Output of a DFT surrogate for possibly hypothetical materials.

β-Al0.75Ga1.25O3/β-AlIn0.5Ga0.5O3 on β-In0.25Ga1.75O3(010) by an ML model of a dielectric-dependent hybrid + SOC (remark: this method failed a lab check) → band offset VBM(β-Al0.75Ga1.25O3) − VBM(β-AlIn0.5Ga0.5O3) 0.11 eV
LaAl0.75Y0.25O3/Sr0.5Pb0.5SnO3 on SrTiO3(001) by an ML model of a dielectric-dependent hybrid + SOC (remark: this method failed a lab check) → band offset VBM(LaAl0.75Y0.25O3) − VBM(Sr0.5Pb0.5SnO3) -0.57 eV